Estimates, from a fitted model

Regarding Zn2Cu(VO4)2, its ML-estimated average volume per atom is 11.36 Å³.

Regarding CaSn<sub>2</sub>Ag (#63), its ML-estimated average volume per atom is 25.8 Å³.

Regarding NbInW2O8, its ML-estimated average volume per atom is 11.52 Å³.

Regarding Cs3TlCl6, its ML-estimated average volume per atom is 32.8 Å³.